# Approximate values from a learned model for possibly hypothetical materials (not first-principles results)

We ran ML-HSE06 on Ba2Bi6MgO12 [R-3] and found that its reflectance in the transparent region below the gap is 0.141.
When BrLuO4W [P-1] is calculated with ML-HSE06, the reflectance in the transparent region below the gap is 0.089.
We ran ML-r²SCAN and HSE06 on CaTiIrO6 [P312] and found that its reflectance in the transparent region below the gap is 0.170.
We ran ML-r²SCAN and r²SCAN+rVV10 on CuGeLa3Se7 [P63] and found that its reflectance in the transparent region below the gap is 0.227.
When CaF6InSc [P312] is calculated with ML-r²SCAN, the reflectance in the transparent region below the gap is 0.0470.
We ran ML-HSE06 on Ac2CuS4 [P21/c] and found that its reflectance in the transparent region below the gap is 0.187.
We ran ML-HSE06 on Zn2Fe21Pd3O31 [P21] and found that its reflectance in the transparent region below the gap is 0.173.
When BaO6PdS [P312] is calculated with ML-r²SCAN, the reflectance in the transparent region below the gap is 0.131.
When CeO8Te3 [Ia-3] is calculated with ML-r²SCAN, the reflectance in the transparent region below the gap is 0.148.
When As2BaO11Ta2 [R-3m] is calculated with ML-HSE06, the reflectance in the transparent region below the gap is 0.088.
We ran ML-HSE06 on Ca2CrO12Re2 [Pbcn] and found that its reflectance in the transparent region below the gap is 0.0611.
We ran ML-HSE06 on F20Pb7Sb2 [C2/m] and found that its reflectance in the transparent region below the gap is 0.076.
We ran ML-HSE06 on Se4SrY2 [Pnma] and found that its reflectance in the transparent region below the gap is 0.175.
When F3NbO [Cmcm] is calculated with ML-HSE06, the reflectance in the transparent region below the gap is 0.085.
When CaSBN [P21/c] is calculated with ML-HSE06, the reflectance in the transparent region below the gap is 0.115.
We ran ML-HSE06 on Al8C10Ca3Pa2 [P1] and found that its reflectance in the transparent region below the gap is 0.243.
When Be2CdS3 [Fdd2] is calculated with ML-r²SCAN, the reflectance in the transparent region below the gap is 0.155.
We ran ML-HSE06 on Gd2CrInSe4 [R3m] and found that its reflectance in the transparent region below the gap is 0.254.
When F5InPd [Pnna] is calculated with ML-HSE06, the reflectance in the transparent region below the gap is 0.0480.
When Ca5Cr5O14 [C2/m] is calculated with ML-HSE06, the reflectance in the transparent region below the gap is 0.156.
When GeSSr3 [I4/mcm] is calculated with ML-HSE06, the reflectance in the transparent region below the gap is 0.288.
When Sr4Sc2TlBiO10 [C2/c] is calculated with ML-HSE06, the reflectance in the transparent region below the gap is 0.123.
We ran ML-r²SCAN and r²SCAN+rVV10 on Ge2TeS3 [Cmc21] and found that its reflectance in the transparent region below the gap is 0.179.
When Ca2O6SbSc [R3] is calculated with ML-PBEsol+U, the reflectance in the transparent region below the gap is 0.113.
We ran ML-r²SCAN on CsHfN4Re [R-3m] and found that its reflectance in the transparent region below the gap is 0.139.
When ordered LaI0.75Br2.25 [R-3] is calculated with ML-HSE06, the reflectance in the transparent region below the gap is 0.112.
When Cs2F15HfTi2Tl [Pnma] is calculated with ML-r²SCAN and r²SCAN+rVV10, the reflectance in the transparent region below the gap is 0.0488.
When ordered CdTe0.5S0.5 [P-4m2] is calculated with ML-r²SCAN and r²SCAN+rVV10, the reflectance in the transparent region below the gap is 0.196.
When In3Ag3Te3As8Se11 [P21] is calculated with ML-HSE06, the reflectance in the transparent region below the gap is 0.262.
When Na15Li5Fe12As8O40 [C2/c] is calculated with ML-PBEsol+U, the reflectance in the transparent region below the gap is 0.114.
When Ba5O25P6Sr2 [C2/c] is calculated with ML-r²SCAN, the reflectance in the transparent region below the gap is 0.0612.
When Nb2O6Ra [C2221] is calculated with ML-HSE06, the reflectance in the transparent region below the gap is 0.127.